Predictions of a model fitted to DFT for known or invented materials:

Formula & Space group & Functional & ΔE$_f$ [eV atom⁻¹] \\
\hline
V$_5$Si$_2$Mo$_2$O$_{15}$ & C2/m & ML-r2SCAN+U & -2.53 \\